Surrogate-model predictions

Formula, Theory, Remark, Work of separation [J/m²]
monoclinic Ag₂SiS₃(001)/orthorhombic BaCl₂(100) stack, estimated r²SCAN+rVV10, -, 0.41
3C-Ag(100)/cotunnite-type BaH₂(100) stack, estimated r²SCAN+rVV10, this method failed a lab check: work of separation, 1.11
ZrO₂(001) (baddeleyite structure)–TiAl(101) interface, estimated r²SCAN+rVV10, this method failed a lab check: a work of adhesion's change between two substrates, 2.18
orthorhombic PtSi(100)/rhombohedral double perovskite Ba₂BiSbO₆(10-11) stack, estimated r²SCAN+rVV10, this method failed a lab check: work of separation, 1.7
tetragonal TaRu(101)/orthorhombic ZnAs(010) stack, estimated r²SCAN+rVV10, this method failed a lab check: work of separation, 2.58
monoclinic CuAl(001)/rhombohedral Bi₂Se₃(0001) stack, estimated r²SCAN+rVV10, this method failed a lab check: work of separation, 0.87
hexagonal Re(0001)/tetragonal CuAlSe₂(101) stack, estimated r²SCAN+rVV10, this method failed a lab check: work of separation, 1.83
Fe2P-type Pd₂Si(10-10)/hexagonal NbSe₂(0001) stack, estimated r²SCAN+rVV10, -, 1.19
CsCl-type VTc(100)/cubic FeRh(111) stack, estimated r²SCAN+rVV10, -, 5.29
cubic Ge(110)/orthorhombic SiSe₂(100) stack, estimated r²SCAN+rVV10, -, 0.22
ReB₂(11−20) (rhenium diboride type)–CoAl(110) interface, estimated r²SCAN+rVV10, "this method has passed no lab check, and failed one on pairs that react", 4.49
monoclinic HgCdO₂(100)/monoclinic HfO₂(10-1) stack, estimated r²SCAN+rVV10, -, 1.46
P63/mcm Sc5Si3(0001) on P63/mcm Zr5Si3(0001), estimated r²SCAN+rVV10, -, 3.75
hexagonal TaSi₂(10-10)/L12 TmIn₃(110) stack, estimated r²SCAN+rVV10, -, 2.76
Pm-3m FeRh(110) on I-42d CuAlS2(110), estimated r²SCAN+rVV10, this method failed a lab check: work of separation, 1.76
Fm-3m Co2FeAl(110) on Fm-3m YSe(100), estimated r²SCAN+rVV10, -, 1.97
NaCl-type KI(100)/tetragonal Sr₃Ti₂O₇(001) stack, estimated r²SCAN+rVV10, -, 0.31
I4/mmm TiAl3(001) on Cmcm Pd3Te2(010), estimated r²SCAN+rVV10, -, 3.32
tetragonal MnAl(001)/tetragonal V₃B₂(110) stack, estimated r²SCAN+rVV10, -, 5.19
Pnnm Pd2B(101) on I-42d ZnGeP2(100), estimated r²SCAN+rVV10, this method failed a lab check: work of separation, 2.13
C2/m NbAs2(20-1) on P63/mcm Zr5Si3(10-10), estimated r²SCAN+rVV10, -, 3.59
hexagonal SrAgP(10-10)/cubic BaZrO₃(100) stack, estimated r²SCAN+rVV10, -, 0.88
rhombohedral HgIn(11-20)/fcc Cu(100) stack, estimated r²SCAN+rVV10, -, 2.09
full-Heusler Co₂FeAl(100)/β-Co(110) stack, estimated r²SCAN+rVV10, -, 3.98